Estimates for ideal, clean interfaces

[surrogate r2SCAN+rVV10] BeO(11−20) (wurtzite structure)/Sr(001) interface (remark: this method failed a lab check: a work of adhesion's change between two substrates): work of separation (WoS) = 0.5 J m-2